Estimates for ideal, clean interfaces

estimated r2SCAN+rVV10 run on film of cubic ZrW₂(110) on cubic cesium hexachloroplumbate(IV) (100) (remark: this method failed a lab check: work of separation) finished: work of separation = 0.87 J/m²